ML-r2SCAN+rVV10 gives single-layer titanium trisulfide/zirconium silicon sulfide a unrelaxed work of separation of 0.33 J/m². ML-r2SCAN+rVV10 predicts that single-layer gallium(II) sulfide/platinum(100) has a unrelaxed work of separation of 1.28 J/m². ML-r2SCAN+rVV10 gives single-layer h-BN/cobalt disilicide (111) a unrelaxed work of separation of 0.29 J/m². ML-r2SCAN+rVV10 gives single-layer WSSe (Se side down)/nickel disilicide (111) a unrelaxed work of separation of 0.36 J/m². ML-r2SCAN+rVV10 predicts that single-layer zirconium triselenide/palladium(111) has a unrelaxed work of separation of 1.84 J/m². ML-r2SCAN+rVV10 gives single-layer antimony telluride/cobalt disilicide (110) a unrelaxed work of separation of 1.19 J/m². ML-r2SCAN+rVV10 predicts that monolayer BiOCl on Rh(111) has a unrelaxed work of separation of 0.57 J/m². ML-r2SCAN+rVV10 gives single-layer WSSe (S side down)/zirconium carbide (100) a unrelaxed work of separation of 0.54 J/m². ML-r2SCAN+rVV10 gives single-layer WSSe (S side down)/iridium(110) a unrelaxed work of separation of 1.72 J/m². ML-r2SCAN+rVV10 gives monolayer Sb2Te3 on NbSe2 a unrelaxed work of separation of 0.31 J/m². ML-r2SCAN+rVV10 gives monolayer HfSe2 on Ir(111) a unrelaxed work of separation of 1.15 J/m². ML-r2SCAN+rVV10 predicts that monolayer WSi2N4 on Mg(10-10) has a unrelaxed work of separation of 0.20 J/m². ML-r2SCAN+rVV10 gives monolayer phosphorene on Td-MoTe2 a unrelaxed work of separation of 0.30 J/m². ML-r2SCAN+rVV10 predicts that single-layer gallium telluride/niobium nitride (100) has a unrelaxed work of separation of 0.86 J/m². ML-r2SCAN+rVV10 predicts that single-layer molybdenum diselenide/iridium(100) has a unrelaxed work of separation of 1.51 J/m². ML-r2SCAN+rVV10 predicts that single-layer bismuth telluride/iron(110) has a unrelaxed work of separation of 2.30 J/m².